The (010) facet of Zn(NO₃)₂ (zinc dinitrate) (space group P1̄, triclinic) was studied in ML-r2SCAN+D4, where its E_vac − E_VBM equals 8.03 eV.
Mn on Sb's site in Sr2BiSb3O11 (space group P-1) (in the growth that favours it most) was studied in ML-r2SCAN with HSE06 band edges (remark: further charges may be stable), where its formation energy ΔEf with the Fermi level at the center of the bandgap equals 0.96 eV.